# Machine-learning estimates for known or invented materials (not calculations)

Calculations on Imma Zn2SnO4(001) [spinel (100)] on R-3m CsICl2(01-12) with ML-r2SCAN+rVV10 (remark: this method failed a lab check) yield a work of separation W_sep of 0.49 J m-2.
With ML-r2SCAN, we obtain for a neutral S vacancy in rubidium magnesium sulfide Rb₂Mg₃S₄ (Im3̄m) (S-rich conditions) a defect formation enthalpy ΔH_f of 4.58 eV.